| crystal | space group | system | method | remark | result |
|---|---|---|---|---|---|
| melt-quenched amorphous Zn-Ge-Sn-In-O (cation ratio Zn:Ge:Sn:In = 46:25:20:9) | - | - | ML-r²SCAN+rVV10 | a learned potential made the glass | Young's modulus 96 GPa |
| K$_7$Cu$_7$WC$_7$O$_{24}$ | Pmm2, No. 25 | - | ML-TASK | - | predicted band gap 1.4 eV |
| BaLa$_2$PdO$_5$ | P4/mbm, No. 127 | $\mathrm{K_{Ba}}$ center | ML-r²SCAN with HSE06 band edges | further charges may be stable | transition level above valence band (0/-1) 0.6 eV |
| melt-quenched amorphous Si-Mg-La-Al-O (cation ratio Si:Mg:La:Al = 33:24:23:20) | - | - | an ML model of a learned potential | - | density 3.7 g/cm³ |
| Im-3m V(100) on Fm-3m NbC(100) | - | - | ML-r²SCAN+rVV10 | this method failed a lab check | work of separation 5.1 J/m² |
| Zr$_6$ZnIn | P4/mmm, No. 123 | - | ML-DFT (r2SCAN) | - | phonon-limited resistivity at 300 K 49 μΩ cm |
| interface of Si$_{0.9375}$Ge$_{0.0625}$ with Hg$_{0.3125}$Zn$_{0.6875}$S$_{0.6875}$Se$_{0.3125}$ on a (001) Si$_{0.75}$Ge$_{0.25}$ substrate | - | - | ML-HSE06 + SOC | this method failed a lab check | electron barrier from the first layer into the second -0.1 eV |
| K$_2$Li$_2$ZrS$_4$ | C2/m, No. 12 | neutral $\mathrm{V_{S}}$ center, S-rich growth conditions | ML-r²SCANh | - | formation energy 4.0 eV |